Throughout this document, values are a machine-learned model's estimates of what the named functional would produce, not calculations or measurements. Some random noise has been added.

In the estimated r2SCAN description of the F interstitial where Pt₂Si meets SiGe(110) (remark: an idealized interface), the segregation energy (dopant energy at the best interface site minus that inside the semiconductor) is -0.2 eV.
Using estimated HSE06, we find that the binding energy (neutral pair from neutral constituents, energy released on pairing) for Ni on B's site next to Si on B's site in BN (F-43m) is 0.91 eV.
Our estimated r2SCAN estimate of the interfacial segregation energy (energy at the preferred interface site, taking the semiconductor interior as zero) for the Na interstitial in the interfacial region of Al₂Mg₂O₅/Si(001) (remark: an idealized interface; a learned potential made the glass) is -2.7 eV.
As for the La-Li pair (La$_{Ge}$–Li$_{Ge}$) in zinc-blende SiGe (ordered alloy), the binding energy of the complex for neutral defects (energy released on pairing) with estimated HSE06 comes out at about 2.1 eV.
The estimated HSE06 functional places the E$_{b}$ (neutral defects, isolated defects minus complex) for a complex of a lithium substitutional and a niobium substitutional in silicon-I at 3.33 eV.
For N at a site normally held by Si at the Sr/Si(001) interface (remark: an idealized interface), we find the estimated r2SCAN interfacial segregation energy to be -2.4 eV.
Turning to Y on Si's site next to interstitial Cr in diamond cubic Si (Fd-3m), the estimated HSE06 binding energy E_b for neutral pair from neutral constituents (isolated defects minus complex) amounts to 2.2 eV.
According to estimated r2SCAN, the bulk-to-interface segregation energy for one Ge atom in place of a host Si atom at the boundary between Si(111) and a film of Sb (remark: an idealized interface) equals 0.2 eV.
